Rough figures, taken from calculations and perturbed at random

Within approximate HSE, a tungsten dopant on a hafnium site (W(Hf)) in orthorhombic hafnium oxide (HfO2) [Pca2_1, no. 29] (remark: some electrons of W_Hf(-4) may be the host's own) is found to have a transition level above valence band (-3/-4) of 5.68 eV.